Surrogate-model predictions

Within surrogate r2SCAN+rVV10, a Cd(101̄0)/monoclinic Al₂O₃(100) stack (remark: this method failed a lab check: work of separation) is found to have a work of separation of 0.4 J/m².